Surrogate-model predictions

Re (10-10)/NbIr (100) | ML-estimated r2SCAN+rVV10 | work of separation 5 J/m2
R-3 NaBiO3(0001) on Cmc21 Ca3Ti2O7(110) | ML-estimated r2SCAN+rVV10 | work of separation 0.68 J/m2
Ta(110) on NiSi2(110) (fluorite structure) | ML-estimated r2SCAN+rVV10 (remark: this method has passed no lab check, and failed one on pairs that react) | work of separation 4.09 J/m2
Ti5Se4 (100)/AlB2-type YSi2 (11-20) | ML-estimated r2SCAN+rVV10 | work of separation 0.69 J/m2
SrPd5 (10-10)/SrPd2 (100) | ML-estimated r2SCAN+rVV10 | work of separation 2.73 J/m2
Pd (001) in contact with wurtzite-structured BeO (10−10) | ML-estimated r2SCAN+rVV10 (remark: this method failed a lab check: a work of adhesion's change between two substrates) | work of separation 0.9 J/m2
Bi (0001) in contact with Si3N4 (10−10) (β-silicon nitride type) | ML-estimated r2SCAN+rVV10 (remark: this method failed its lab check) | work of separation 0.65 J/m2
CaPtO3 (010)/PrCuS2 (001) | ML-estimated r2SCAN+rVV10 | work of separation 2.46 J/m2
GaAs (110)/cubic ZnS (100) | ML-estimated r2SCAN+rVV10 | work of separation 0.51 J/m2
Ag (100)/NbO (110) | ML-estimated r2SCAN+rVV10 | work of separation 1.4 J/m2
TiAl (110)/LaPb3 (100) | ML-estimated r2SCAN+rVV10 | work of separation 1.78 J/m2
R-3m RbPrSe2(10-11) on I-42d CdSiAs2(110) | ML-estimated r2SCAN+rVV10 | work of separation 0.32 J/m2
PdCoO2 (0001)/SrPd5 (0001) | ML-estimated r2SCAN+rVV10 | work of separation 3.96 J/m2
PdAs2 (110)/Ag (110) | ML-estimated r2SCAN+rVV10 | work of separation 1.74 J/m2
CoPt (100)/YGa2 (10-11) | ML-estimated r2SCAN+rVV10 | work of separation 3.52 J/m2
Ag (111)/Zr3GeO8 (001) | ML-estimated r2SCAN+rVV10 (remark: this method failed a lab check: work of separation) | work of separation 0.77 J/m2
SrSe (100)/Ge (110) | ML-estimated r2SCAN+rVV10 | work of separation 0.51 J/m2
Ag(001) on LaGaO3(100) (orthorhombic perovskite structure) | ML-estimated r2SCAN+rVV10 (remark: this method failed a lab check: a work of adhesion's change between two substrates) | work of separation 0.92 J/m2
LaMg2 (111)/Nb3Pt (111) | ML-estimated r2SCAN+rVV10 | work of separation 2.96 J/m2
Ti5Si4 (001)/Li2AgSb (110) | ML-estimated r2SCAN+rVV10 (remark: this method failed a lab check: work of separation) | work of separation 1.78 J/m2
Co2B (110)/AlB2-type YSi2 (11-20) | ML-estimated r2SCAN+rVV10 | work of separation 4.21 J/m2
P63/mmc La(0001) on P63/mmc WSe2(0001) | ML-estimated r2SCAN+rVV10 (remark: this method failed a lab check: work of separation) | work of separation 1.1 J/m2
Pm-3m FeCo(110) on P63/mmc MoS2(0001) | ML-estimated r2SCAN+rVV10 (remark: this method failed a lab check: work of separation) | work of separation 1.38 J/m2
Cu3NbS4 (100)/SnO (001) | ML-estimated r2SCAN+rVV10 | work of separation 0.7 J/m2